# Properties predicted by machine learning for real and hypothetical materials

Calculations on Mo3Sb2O14 (P-1) with ML-HSE06 yield an estimated bandgap energy of 3.24 eV.
Calculations on amorphous Hf₀.₈₇Sr₀.₀₈La₀.₀₅O₁.₀₂₈N₀.₅₇₈ with ML-r2SCAN+rVV10 (remark: a learned potential made the glass) yield an elastic modulus of 142 GPa.
With ML-r²SCAN, we obtain for BaLaSi₄N₇ (P6₃mc, #186) an average electron effective mass of 0.54 mₑ.
Calculations on Sc(OH)₂Cl (P2/m, #10) (temperature: 300 K) with ML-r2SCAN+rVV10 yield a k_L (no isotope scattering) of 5.9 W/m-K.